## rhodium selenide (RhSe) [Cmcm]
ML-r²SCAN+rVV10 results
free-carrier plasma frequency: 4.0 eV